Estimated by a model fitted to DFT

{"formula": "Fm-3m ZrN(100) on P63/mmc Tb(0001)", "xc": "ML-predicted r2SCAN+rVV10", "work of separation [J/m²]": 2.21}
{"formula": "orthorhombic CoB(001) with a γ-Ni(100) overlayer", "xc": "ML-predicted r2SCAN+rVV10", "work of separation [J/m²]": 4.53}
{"formula": "cubic CaO(100) with a γ-Ca2GeO4(100) overlayer", "xc": "ML-predicted r2SCAN+rVV10", "work of separation [J/m²]": 1.03}
{"formula": "CsCl-type TiRe(111) with a cubic ScS(100) overlayer", "xc": "ML-predicted r2SCAN+rVV10", "work of separation [J/m²]": 2.84}
{"formula": "P63/mmc InSe(0001) on P42/mnm MgH2(101)", "xc": "ML-predicted r2SCAN+rVV10", "work of separation [J/m²]": 0.21}
{"formula": "tetragonal Sn(110) with a rhombohedral Ni3C(01-12) overlayer", "xc": "ML-predicted r2SCAN+rVV10", "work of separation [J/m²]": 3.09}
{"formula": "cubic Ge(100) with a cubic MnO(100) overlayer", "xc": "ML-predicted r2SCAN+rVV10", "work of separation [J/m²]": 0.96}
{"formula": "M-GdNbO4(010) with an orthorhombic ZrSi(001) overlayer", "xc": "ML-predicted r2SCAN+rVV10", "remark": "this method failed a lab check: work of separation", "work of separation [J/m²]": 1.44}
{"formula": "Pm-3m TiRe(100) on I4/mmm MoSi2(001)", "xc": "ML-predicted r2SCAN+rVV10", "work of separation [J/m²]": 6.5}
{"formula": "Pm-3m NbRh3(100) on R32 Ni3S2(10-11)", "xc": "ML-predicted r2SCAN+rVV10", "work of separation [J/m²]": 3.41}
{"formula": "rhombohedral Bi(01-12) with a face-centered cubic Ac(111) overlayer", "xc": "ML-predicted r2SCAN+rVV10", "work of separation [J/m²]": 1.8}
{"formula": "zircon-type NbBO4(110) with an orthorhombic Ni2Si(101) overlayer", "xc": "ML-predicted r2SCAN+rVV10", "remark": "this method failed a lab check: work of separation", "work of separation [J/m²]": 1.51}
{"formula": "Pt(111)/B-type pentoxide-type Ta2O5(110) interface", "xc": "ML-predicted r2SCAN+rVV10", "remark": "this method failed a lab check: a work of adhesion's change between two substrates", "work of separation [J/m²]": 1.17}
{"formula": "half-Heusler ZrCoBi(110) with a monoclinic HfSe3(001) overlayer", "xc": "ML-predicted r2SCAN+rVV10", "work of separation [J/m²]": 1.32}
{"formula": "rhombohedral Bi2Te2S(0001) with a rhombohedral Sb(01-15) overlayer", "xc": "ML-predicted r2SCAN+rVV10", "remark": "this method failed a lab check: work of separation", "work of separation [J/m²]": 0.25}
{"formula": "tetragonal MoSi2(110) with a tetragonal Sn(101) overlayer", "xc": "ML-predicted r2SCAN+rVV10", "work of separation [J/m²]": 1.72}
{"formula": "trigonal HfSe2(0001) with a cubic SrTiO3(100) overlayer", "xc": "ML-predicted r2SCAN+rVV10", "work of separation [J/m²]": 0.45}
{"formula": "bcc Cr(110) with a 3C-Ag(110) overlayer", "xc": "ML-predicted r2SCAN+rVV10", "work of separation [J/m²]": 2.88}
{"formula": "P-3m1 Ti2O(10-10) on P63/mmc RhTe(10-10)", "xc": "ML-predicted r2SCAN+rVV10", "work of separation [J/m²]": 3.58}
{"formula": "hexagonal MoTe2(0001) with a rhombohedral Bi(0001) overlayer", "xc": "ML-predicted r2SCAN+rVV10", "remark": "this method failed a lab check: work of separation", "work of separation [J/m²]": 0.35}
{"formula": "cubic BaS(100) with a cubic antiperovskite Na3OCl(110) overlayer", "xc": "ML-predicted r2SCAN+rVV10", "work of separation [J/m²]": 0.44}
{"formula": "MAX-phase Zr2InN(0001) with a tetragonal PaAs2(001) overlayer", "xc": "ML-predicted r2SCAN+rVV10", "work of separation [J/m²]": 3.19}
{"formula": "hexagonal ZnO(10-10) with a face-centered cubic Pd(100) overlayer", "xc": "ML-predicted r2SCAN+rVV10", "remark": "this method failed a lab check: work of separation", "work of separation [J/m²]": 1.91}
{"formula": "cubic SrTl(100) with a tetragonal Mo2B(211) overlayer", "xc": "ML-predicted r2SCAN+rVV10", "work of separation [J/m²]": 2.33}
{"formula": "trigonal AlPO4(0001) with a rhombohedral RbLaSe2(10-14) overlayer", "xc": "ML-predicted r2SCAN+rVV10", "work of separation [J/m²]": 1.23}
{"formula": "orthorhombic CaTiO3(100) with a γ-Sr2GeSe4(100) overlayer", "xc": "ML-predicted r2SCAN+rVV10", "work of separation [J/m²]": 0.69}
{"formula": "tetragonal Sr4As2O(001) with a cubic SrTe(100) overlayer", "xc": "ML-predicted r2SCAN+rVV10", "work of separation [J/m²]": 0.95}
{"formula": "cubic RbAu(110) with a hexagonal MoC(10-10) overlayer", "xc": "ML-predicted r2SCAN+rVV10", "remark": "this method failed a lab check: work of separation", "work of separation [J/m²]": 1.38}
{"formula": "P63/mmc Ti3AlC2(0001) on P-421m BaS3(100)", "xc": "ML-predicted r2SCAN+rVV10", "remark": "this method failed a lab check: work of separation", "work of separation [J/m²]": 4.37}
{"formula": "orthorhombic CsPbBr3(010) with an orthorhombic Sb2Se3(101) overlayer", "xc": "ML-predicted r2SCAN+rVV10", "work of separation [J/m²]": 0.24}
{"formula": "hexagonal InGaO3(10-12) with a zircon-type HfSiO4(101) overlayer", "xc": "ML-predicted r2SCAN+rVV10", "work of separation [J/m²]": 1.49}
{"formula": "hexagonal LaSeF(10-10) with a face-centered cubic Al(100) overlayer", "xc": "ML-predicted r2SCAN+rVV10", "remark": "this method failed a lab check: work of separation", "work of separation [J/m²]": 0.43}